# Estimates from a network trained on simulations (not calculations)

Crystal & Space group & System & Method & Surface energy γ [J m⁻²] \\
\hline
Cu15Au4Ge & P4/mmm & (001) surface & ML-r²SCAN & 1.27 \\
Ga4SnTe7 & Pmn21 & (110) surface & ML-r²SCAN+rVV10 & 0.36 \\
monoclinic Si1 Ti2 & C2/m, #12 & (001) face & ML-r²SCAN+rVV10 & 2.20 \\
trigonal Al2 Li2 O9 Pb2 & P3c1, #158 & (10-14) face & ML-r²SCAN & 0.97 \\
orthorhombic Cu1 Ta1 Te4 Tl2 & Fddd, #70 & (011) face & ML-r²SCAN & 0.10 \\
orthorhombic Be2 Cd1 S2 Se1 & Cmc2_1, #36 & (130) face & ML-r²SCAN & 0.44 \\
C9H20N2O4 & P21 & (10-1) surface & ML-r²SCAN+rVV10 & 0.19 \\
tetragonal Mg1 Mo1 O6 Pb1 Sr1 & I-4, #82 & (110) face & ML-r²SCAN+rVV10 & 1.06 \\